These calculated values have been blurred a little, so none is exact

[approximate HSE06] ferroelectric orthorhombic hafnium oxide, Ta-Mg pair (Ta_Hf–Mg_Hf): association energy (Mg_Hf[−2] + Ta_Hf[+1] → (Mg_Hf–Ta_Hf)[−1], > 0 is attractive) = 0.54 eV